{"compound": "rock-salt BeS", "system": "P atom occupying a S lattice site (P_S)", "method": "ML-DD-RSH-CAM", "remark": "further charges may be stable", "transition level below conduction band (0/-1) [eV]": 2.55}
{"compound": "BaP₃", "space_group": "C2/m", "system": "Si atom occupying a P lattice site (Si_P)", "method": "ML-r²SCAN+rVV10 with HSE06 band edges", "remark": "further charges may be stable", "transition level below conduction band (0/-1) [eV]": 0.66}
{"compound": "BaGe2As2", "space_group": "P42mc", "system": "Se on As's site", "method": "ML-r²SCAN+rVV10 with HSE06 band edges", "remark": "further charges may be stable", "transition level below conduction band (0/-1) [eV]": 0.03}
{"compound": "SrMgZnSb₂", "space_group": "P3m1", "system": "Zn on the Sr site (Zn_Sr)", "method": "ML-hybrid DFT (HSE06)", "remark": "further charges may be stable", "transition level below conduction band (0/-1) [eV]": 0.15}
{"compound": "Fe₂TiSi", "space_group": "Fm3̄m", "system": "Bi atom occupying a Si lattice site (Bi_Si)", "method": "ML-r²SCAN with HSE06 band edges", "remark": "further charges may be stable", "transition level below conduction band (0/-1) [eV]": 0.21}
{"compound": "CsSbH₂Cl₈", "space_group": "P1̄", "system": "vanadium atom occupying a Sb lattice site", "method": "ML-r²SCAN+rVV10 with HSE06 band edges", "remark": "further charges may be stable", "transition level below conduction band (0/-1) [eV]": 1.15}
{"compound": "CdTe", "space_group": "P6₃mc", "system": "Mn atom occupying a Te lattice site (Mn_Te)", "method": "ML-hybrid DFT (HSE06)", "remark": "further charges may be stable", "transition level below conduction band (0/-1) [eV]": 0.46}
{"compound": "GdAl2N3", "space_group": "Cm", "system": "N on Gd's site", "method": "ML-hybrid DFT (HSE06)", "remark": "further charges may be stable", "transition level below conduction band (0/-1) [eV]": 1.87}
{"compound": "Ca₃ZrC₂O₉", "space_group": "P2₁/c", "system": "Ni atom occupying a Zr lattice site (Ni_Zr)", "method": "ML-r²SCAN with HSE06 band edges", "remark": "further charges may be stable", "transition level below conduction band (0/-1) [eV]": 4.59}
{"compound": "Zn₂Si₂As₃P", "space_group": "C2", "system": "Sc atom occupying a Zn lattice site (Sc_Zn)", "method": "ML-DD-RSH-CAM", "remark": "further charges may be stable", "transition level below conduction band (0/-1) [eV]": 0.06}
{"compound": "In₃GaP₄", "space_group": "P4̄3m", "system": "Sn atom occupying an In lattice site (Sn_In)", "method": "ML-r²SCAN with HSE06 band edges", "remark": "further charges may be stable", "transition level below conduction band (0/-1) [eV]": 0.01}
{"compound": "HfMo₂O₈", "space_group": "C2/c", "system": "Ta atom occupying a Hf lattice site (Ta_Hf)", "method": "ML-hybrid DFT (HSE06)", "remark": "further charges may be stable", "transition level below conduction band (0/-1) [eV]": 0.29}
{"compound": "In₇AlP₈", "space_group": "F4̄3m", "system": "Mg atom occupying an Al lattice site (Mg_Al)", "method": "ML-DD-RSH-CAM", "remark": "further charges may be stable", "transition level below conduction band (0/-1) [eV]": 1.67}
{"compound": "wadeite (K₂ZrSi₃O₉)", "system": "Al atom occupying a Zr lattice site (Al_Zr)", "method": "ML-hybrid DFT (HSE06)", "remark": "further charges may be stable", "transition level below conduction band (0/-1) [eV]": 5.09}
{"compound": "Ba₄Hf₃O₁₀", "space_group": "I4/mmm", "system": "Pd atom occupying a Hf lattice site (Pd_Hf)", "method": "ML-r²SCAN with HSE06 band edges", "remark": "further charges may be stable", "transition level below conduction band (0/-1) [eV]": 3.02}
{"compound": "ZnBe2Se3", "space_group": "Fdd2", "system": "Cu on Zn's site", "method": "ML-hybrid DFT (HSE06)", "remark": "further charges may be stable", "transition level below conduction band (0/-1) [eV]": 2.55}
{"compound": "Ca4CoN4", "space_group": "I4/m", "system": "Dy on Co's site", "method": "ML-r²SCAN with HSE06 band edges", "remark": "further charges may be stable; 4f levels left out", "transition level below conduction band (0/-1) [eV]": 0.51}
{"compound": "Al₇BN₈", "space_group": "Cm", "system": "Ti atom occupying an Al lattice site (Ti_Al)", "method": "ML-hybrid DFT (HSE06)", "remark": "further charges may be stable", "transition level below conduction band (0/-1) [eV]": 0.56}
{"compound": "SrWON₂", "space_group": "P1", "system": "C atom occupying a N lattice site (C_N)", "method": "ML-r²SCAN with HSE06 band edges", "remark": "further charges may be stable", "transition level below conduction band (0/-1) [eV]": 0.73}
{"compound": "Al2Ti2O7", "space_group": "C2/m", "system": "N on O's site", "method": "ML-hybrid DFT (HSE06)", "remark": "further charges may be stable", "transition level below conduction band (0/-1) [eV]": 2.81}
{"compound": "Sr(N₃)₂", "space_group": "P2₁/m", "system": "Ge atom occupying a N lattice site (Ge_N)", "method": "ML-hybrid DFT (HSE06)", "remark": "further charges may be stable", "transition level below conduction band (0/-1) [eV]": 2.55}
{"compound": "MgCdGe₂As₄", "space_group": "I4̄", "system": "Li atom occupying a Mg lattice site (Li_Mg)", "method": "ML-r²SCAN+rVV10 with HSE06 band edges", "remark": "further charges may be stable", "transition level below conduction band (0/-1) [eV]": 1.10}
{"compound": "ZnIn₂ZrP₄", "space_group": "I4̄2m", "system": "Zn on the In site (Zn_In)", "method": "ML-hybrid DFT (HSE06)", "remark": "further charges may be stable", "transition level below conduction band (0/-1) [eV]": 1.79}
{"compound": "Gd₃YNbV₇O₂₆", "space_group": "P1̄", "system": "Si atom occupying a vanadium lattice site (Si_V)", "method": "ML-r²SCAN with HSE06 band edges", "remark": "further charges may be stable", "transition level below conduction band (0/-1) [eV]": 3.09}